A neutral In vacancy (V_In) in Sn2AgInTe5 in P6322 (indium-rich environment) was studied in ML-r²SCAN+rVV10, where its unrelaxed formation energy equals 2.03 eV.

A neutral Cs vacancy (V_Cs) in CsFeS3C3N3 in P21/c (cesium-rich environment) was studied in ML-DFT-r2SCAN, where its unrelaxed formation energy equals 3.95 eV.

Within ML-r²SCAN+rVV10, a neutral Li vacancy (V_Li) in U2LiCs3S6 in C2/m (lithium-rich environment) is found to have a unrelaxed formation energy of 2.74 eV.

A neutral O vacancy (V_O) in diphosphorus pentoxide (P2O5) in C2/c (oxygen-rich environment) was studied in ML-DFT-r2SCAN, where its unrelaxed formation energy equals 4.30 eV.

Within ML-DFT-r2SCAN, a neutral Ir vacancy in FeIrP in P-62m (Ir-rich) is found to have a unrelaxed formation energy of 0.77 eV.

Within ML-DFT-r2SCAN, a neutral C vacancy (V_C) in ZnTa2C in P63/mmc (carbon-rich environment) is found to have a unrelaxed formation energy of 3.32 eV.

A neutral Zr vacancy (V_Zr) in Zr2O in P-3m1 (zirconium-rich environment) was studied in ML-DFT-r2SCAN, where its unrelaxed formation energy equals 3.24 eV.

Within ML-DFT-r2SCAN, a neutral Os vacancy (V_Os) in Os2BaAs2 in I4/mmm (osmium-rich environment) is found to have a unrelaxed formation energy of 0.75 eV.

Within ML-r²SCAN+rVV10, a neutral C vacancy (V_C) in AlScC in Pnnm (carbon-rich environment) is found to have a unrelaxed formation energy of 2.06 eV.

Within ML-DFT-r2SCAN, a neutral Ga vacancy (V_Ga) in InGa3P4 in P-43m (gallium-rich environment) is found to have a unrelaxed formation energy of 4.89 eV.

Within ML-DFT-r2SCAN, a neutral Y vacancy (V_Y) in BiYSe in Pnma (yttrium-rich environment) is found to have a unrelaxed formation energy of 5.13 eV.

A neutral Cu vacancy in BaZrRhCu3 in Pmma (Cu-rich) was studied in ML-DFT-r2SCAN, where its unrelaxed formation energy equals 0.86 eV.

Within ML-DFT-r2SCAN, a neutral Te vacancy (V_Te) in Cr3Te4 in C2/m (tellurium-rich environment) is found to have a unrelaxed formation energy of 2.47 eV.

Within ML-DFT-r2SCAN, a neutral Ca vacancy (V_Ca) in HfCaGe2 in Pmmn (calcium-rich environment) is found to have a unrelaxed formation energy of 2.86 eV.

Within ML-DFT-r2SCAN, a neutral F vacancy (V_F) in Cu2AsO4F in C2/c (fluorine-rich environment) is found to have a unrelaxed formation energy of 3.24 eV.

A neutral Rh vacancy (V_Rh) in Ga3Rh2 in Pnma (rhodium-rich environment) was studied in ML-DFT-r2SCAN, where its unrelaxed formation energy equals 2.11 eV.

Within ML-DFT-r2SCAN, a neutral Mn vacancy in Zr4MnIr3 in I4/mmm (Mn-rich) is found to have a unrelaxed formation energy of 0.97 eV.

Within ML-DFT-r2SCAN, a neutral Hf vacancy (V_Hf) in Al2Zr3HfGe in P-62m (hafnium-rich environment) is found to have a unrelaxed formation energy of 3.40 eV.

A neutral As vacancy (V_As) in Pd3SrAs2 in C2/m (arsenic-rich environment) was studied in ML-DFT-r2SCAN, where its unrelaxed formation energy equals 2.07 eV.

Within ML-DFT-r2SCAN, a neutral Nb vacancy (V_Nb) in TiNbN2 in I41/amd (niobium-rich environment) is found to have a unrelaxed formation energy of 1.67 eV.

A neutral Al vacancy (V_Al) in Al12BaO19 in P63/mmc (aluminum-rich environment) was studied in ML-DFT-r2SCAN, where its unrelaxed formation energy equals 13.8 eV.

Within ML-DFT-r2SCAN, a neutral Cu vacancy (V_Cu) in ZnCuF4 in I-4 (copper-rich environment) is found to have a unrelaxed formation energy of 6.3 eV.

Within ML-r²SCAN+rVV10, a neutral Pt vacancy in BaPtRh in P213 (Pt-rich) is found to have a unrelaxed formation energy of 2.31 eV.

A neutral Si vacancy (V_Si) in Sc5Si3 in P63/mcm (silicon-rich environment) was studied in ML-DFT-r2SCAN, where its unrelaxed formation energy equals 3.58 eV.